Machine-learning estimates, not calculations

{"compound": "Ta₃B₂ (111) [P4/mbm]/CoSn₂ (110) [I4/mcm] interface", "method": "estimated r²SCAN+rVV10", "work per unit area to separate the interface into two free surfaces [J/m²]": 3.49}
{"compound": "BP (111)B [F4̄3m]/Li₂O (111) [Fm3̄m] interface", "method": "estimated r²SCAN+rVV10", "work per unit area to separate the interface into two free surfaces [J/m²]": 1.35}